Surrogate-model predictions

A Mn_Hf substitution paired with N on the O site in monoclinic HfO2 in P21/c was studied in ML-estimated HSE06 (remark: shallow levels aren't counted), where its ε(+4/+3) measured down from the conduction band edge equals 4.77 eV. Within estimated HSE06, one Te atom in place of a host Si atom and an extra Cr atom between lattice sites side by side in 4H-SiC is found to have a binding energy of the +2 complex of 0.36 eV. C in place of one Ga atom paired with a Ga interstitial in wurtzite GaN was studied in surrogate HSE06 (remark: shallow levels aren't counted), where its +2/+1 ionization level above the VBM equals 2.48 eV. Within ML-estimated HSE06, Be substituting for Si next to Te substituting for O in α-quartz SiO2 is found to have a Fermi-level-dependent binding energy at the conduction band's bottom of 0.69 eV. Within ML-estimated HSE06, a complex of a missing Al atom and an O_i interstitial in alpha-Al2O3 (remark: shallow levels aren't counted) is found to have a transition level below conduction band (+3/+2) of 7.89 eV. Within estimated HSE06, N migration by the vacancy mechanism in ZrO2 in P42/nmc (tetragonal, on O's site, paired with a vacancy of O, charge +1) is found to have a hopping barrier for long-range diffusion of 1.16 eV.